Surrogate-model predictions

compound  theory  remark  result
Fm-3m K2Te(111) on I-42d SiO2(101)  estimated r2SCAN+rVV10  -  work per unit area to separate the interface into two free surfaces 0.8 J/m2
PdHg (101) (P4/mmm) covered by YSi2 (001) (I4_1/amd)  estimated r2SCAN+rVV10  -  work per unit area to separate the interface into two free surfaces 2.2 J/m2
HfC (100) (Fm-3m) covered by CoSn (20-21) (P6/mmm)  estimated r2SCAN+rVV10  -  work per unit area to separate the interface into two free surfaces 2 J/m2
LaPd3 (111) (Pm-3m) covered by Ni3Se2 (01-12) (R32)  estimated r2SCAN+rVV10  -  work per unit area to separate the interface into two free surfaces 1.5 J/m2
P-62m Pd2Si(10-10) on Imma BaAg2(112)  estimated r2SCAN+rVV10  -  work per unit area to separate the interface into two free surfaces 2.2 J/m2
Ag(111) on HfSi2(111) (C49 structure)  estimated r2SCAN+rVV10  this method has passed no lab check, and failed one on pairs that react  reversible work per unit area to separate the interface into two free surfaces 2 J/m2
Pt (111) (Fm-3m) covered by ScNi2 (111) (Fd-3m)  estimated r2SCAN+rVV10  -  work per unit area to separate the interface into two free surfaces 5.4 J/m2
CuPd (110)/LiGaO2 (100)  estimated r2SCAN+rVV10  this method failed a lab check: a work of adhesion's change between two substrates  reversible work per unit area to separate the interface into two free surfaces 1.7 J/m2
AlAs (100) (F-43m) covered by Fe2B (001) (I4/mcm)  estimated r2SCAN+rVV10  this method failed a lab check: work of separation  work per unit area to separate the interface into two free surfaces 2.6 J/m2
Ru (10-10) (P6_3/mmc) covered by NiSi2 (110) (Fm-3m)  estimated r2SCAN+rVV10  -  work per unit area to separate the interface into two free surfaces 4.2 J/m2
RuAl (100) (Pm-3m) covered by NbTe4 (100) (P4/mcc)  estimated r2SCAN+rVV10  -  work per unit area to separate the interface into two free surfaces 3.1 J/m2
LaH2 (111) (Fm-3m) covered by Na (100) (Im-3m)  estimated r2SCAN+rVV10  -  work per unit area to separate the interface into two free surfaces 0.5 J/m2
HfO2 (001) (P4_2/nmc) covered by Nb2Se3 (10-1) (P2_1/m)  estimated r2SCAN+rVV10  this method failed a lab check: work of separation  work per unit area to separate the interface into two free surfaces 0.4 J/m2
SrS (100) (Fm-3m) covered by NaBr (110) (Fm-3m)  estimated r2SCAN+rVV10  -  work per unit area to separate the interface into two free surfaces 0.4 J/m2
BaSnO3 (110) (Pm-3m) covered by CuInSe2 (103) (I-42d)  estimated r2SCAN+rVV10  -  work per unit area to separate the interface into two free surfaces 1 J/m2
KN3 (112) (I4/mcm) covered by CaSnO3 (010) (Pnma)  estimated r2SCAN+rVV10  -  work per unit area to separate the interface into two free surfaces 0.9 J/m2
TiAl3 (001) (I4/mmm) covered by SrPd5 (0001) (P6/mmm)  estimated r2SCAN+rVV10  -  work per unit area to separate the interface into two free surfaces 5.1 J/m2
Mo (100) (Im-3m) covered by Nb3B2 (110) (P4/mbm)  estimated r2SCAN+rVV10  -  work per unit area to separate the interface into two free surfaces 5.2 J/m2
P6/mmm La10Si8O3(10-10) on I4/mcm W5Si3(101)  estimated r2SCAN+rVV10  -  work per unit area to separate the interface into two free surfaces 3.1 J/m2
Fm-3m Rh(110) on P63/mmc Pm(0001)  estimated r2SCAN+rVV10  -  work per unit area to separate the interface into two free surfaces 4.5 J/m2
Pm-3m FeCo(110) on Im-3m Ta(100)  estimated r2SCAN+rVV10  -  work per unit area to separate the interface into two free surfaces 4.3 J/m2
TiAlN2 (110) (P4/mmm) [rock salt (100)] covered by Pt (100) (Fm-3m)  estimated r2SCAN+rVV10  -  work per unit area to separate the interface into two free surfaces 3.3 J/m2
PrB6 (111) (Pm-3m) covered by V6C5 (0001) (P3_112)  estimated r2SCAN+rVV10  -  work per unit area to separate the interface into two free surfaces 3.3 J/m2
Ir3Ge7 (100) (Im-3m) covered by Ni3Se2 (10-11) (R32)  estimated r2SCAN+rVV10  -  work per unit area to separate the interface into two free surfaces 1.6 J/m2